Crystal & Space group & Theory & Poisson coefficient \\
\hline
V$_{7}$O$_{4}$(SeO$_{4}$)$_{4}$ & P-1 & ML-r²SCAN & 0.243 \\
CoGe$_{3}$ & Pm-3m & ML-r²SCAN & 0.330 \\
TiRh$_{4}$ & I4/m & ML-r²SCAN & 0.290 \\
KHf$_{2}$S$_{6}$ & Immm & ML-r²SCAN+rVV10 & 0.284 \\
Be$_{2}$Re$_{5}$SiB$_{2}$ & P4/mbm & ML-r²SCAN & 0.276 \\
FeCoSi$_{2}$Ag$_{4}$S$_{8}$ & Pc & ML-r²SCAN & 0.363 \\
NbTe$_{4}$ & P4/ncc & ML-r²SCAN+rVV10 & 0.233 \\
Fe$_{2}$ZnSn$_{2}$ & P6/mmm & ML-r²SCAN & 0.264 \\
Ni$_{2}$KAs$_{2}$Sb$_{2}$ & R-3m & ML-r²SCAN & 0.309 \\
AlAg5SeCl6F & Pnnm & ML-r²SCAN & 0.413 \\
Ba$_{2}$MgZn$_{3}$Ga$_{4}$ & P-4m2 & ML-r²SCAN & 0.229 \\
La$_{2}$Ga$_{6}$Al & P2/m & ML-r²SCAN & 0.228 \\
LiBaAgTe$_{2}$ & I-4m2 & ML-r²SCAN+rVV10 & 0.294 \\
SrNi4Al6 & P-6m2 & ML-r²SCAN & 0.269 \\
LaHfPd$_{4}$Al$_{2}$ & P-6m2 & ML-r²SCAN & 0.359 \\
Sb$_{2}$TiO$_{5}$ & Cmcm & ML-r²SCAN+U & 0.283 \\
Ca$_{7}$Ge$_{2}$NbN$_{9}$ & P2$_{1}$/m & ML-r²SCAN & 0.254 \\
Si$_{6}$B$_{4}$Mo$_{15}$W$_{10}$ & C2/c & ML-r²SCAN & 0.277 \\
CdCrO4 & Pmn21 & ML-r²SCAN & 0.339 \\
Bi7AlGe6O24 & R3 & ML-r²SCAN & 0.263 \\
Ti$_{15}$Cr$_{6}$In$_{2}$Pt & I4/mmm & ML-r²SCAN & 0.294 \\
SrNiCu2Cl8 & I-4 & ML-r²SCAN & 0.336 \\
SrY$_{8}$Al$_{4}$ & I4/mmm & ML-r²SCAN & 0.238 \\
Bi2CoIr2 & Immm & ML-r²SCAN & 0.363 \\